Calculated results with some random noise added

α-quartz germanium dioxide, nearest-neighbor P_Ge–V_O pair / approximate HSE06 (remark: P_Ge–v_O(0) is lower with its parts further apart) / binding energy (positive if they attract) (P_Ge(+1) + v_O(0) + e⁻ → P_Ge–v_O(0)) -0.11 eV